A fitted model's guesses for known or invented materials (not first-principles results):

(010)-oriented Al4Fe21Ni7TeOs3 surface (Cmmm) by ML-r2SCAN meta-GGA => surface formation energy 1.42 J/m^2
NSc3Ga8 (P3m1) by ML-r2SCAN meta-GGA => K0 94 GPa
Be2SnGeP4 (I-42m) by ML-r2SCAN meta-GGA => average lattice thermal conductivity κL at 300 K without isotope scattering (Boltzmann transport equation, r2SCAN) 50 W/(m K)
Si(100)/Fe3Si interface, with Pt segregation by ML-r²SCAN with HSE06 band edges (remark: this method failed a lab check) => Schottky barrier to the conduction band 0.64 eV
PbZr0.5Ti0.5O3–SrHf0.5Sn0.5O3 heterointerface on a (001) Y0.5Bi0.5LuO3 substrate by an ML model of a dielectric-dependent hybrid + spin-orbit coupling (remark: this method failed a lab check) => conduction band step from the first layer to the second layer 2.14 eV
a-Zr24Hf7Si2.3O66.7 by ML-r²SCAN with HSE06's shift (remark: a learned potential made the glass; this method failed a lab check) => predicted Tauc bandgap Eg 5.18 eV
(320)-oriented Ag2CdSiS4 surface (Pna2_1) by ML-r²SCAN+rVV10 => surface formation energy 0.44 J/m^2
AsH4In4IBr4 (P2_1/m) by ML-r2SCAN meta-GGA => electronic contribution to the dielectric constant from r2SCAN 5.64